# Estimates from a network trained on simulations

* Ag$_4$BeGa$_3$(SO$_4$)$_8$ [P1]: ML-r²SCAN Debye temperature 379 K
* CdAlGeAs$_3$ [I-42d]: ML-r2SCAN+rVV10 Debye temperature 300 K